Machine-learning estimates, not calculations

wurtzite BeO, Ni on Be's site next to Te on O's site by ML-predicted HSE06 => fixed-charge binding energy for Ni_Be(0) + Te_O(+2) → Ni_Be–Te_O(+2) 1.62 eV
wurtzite GaN, beryllium in place of one gallium atom paired with niobium on the gallium site by ML-estimated HSE06 (remark: shallow levels aren't counted) => position of the +1/0 level above the VBM 2.56 eV